Predictions of a model fitted to DFT for materials that may not exist (not simulated directly)

At the ML-r²SCAN level, tetragonal Al12Ba6NiRu2Zr3 (P4, #75) shows an average elastic wave velocity v_m of 2.83 km s⁻¹.
According to ML-r2SCAN shifted to the HSE06 gap, rhombohedral K2O12Te3V (R-3m, #166) has an ordinary index n_o at 589 nm (E ⊥ c) of 1.96.
At the ML-r²SCAN level, Co7Ni (Fm-3m) shows an absorption cross section per unit volume of a small sphere in water from 400 to 700 nm of 14.2 μm²/μm³.
According to ML-r²SCAN, C15H12S4 (R3m) has an estimated direct gap E_g,dir with spin-orbit coupling included of 2.54 eV.
According to ML-r²SCAN, Ta5Ru (C2/m) has an absorption cross section per unit volume of a small sphere in water from 400 to 700 nm of 11.9 μm²/μm³.
At the ML-r2SCAN+U level, triclinic O11V2W2 (P-1, #2) shows a highest phonon frequency ω_max of 1111 cm-1.
At the ML-r²SCAN level, tetragonal Ga4In2Ir4La (I-42m, #121) shows a heat of formation with spin-orbit effects included of -0.54 eV atom⁻¹.
According to ML-r²SCAN, ZrIrCoSi (R-3m) has a saturation magnetic polarisation J_s of 0.131 T.